## 1L InSe/Ru (11-20) interface
ML-r2SCAN+rVV10 with HSE06 band edges results
remark: this method failed a lab check
n-type barrier height: 1.03 eV